{"compound": "GaSnO3", "space_group": "P-31m", "method": "ML-r²SCANh", "static dielectric constant κ": 8.8}
{"compound": "amorphous Ge15As25Si10Se50", "method": "an ML model of a learned potential", "mass density ρ_m [g cm⁻³]": 3.99}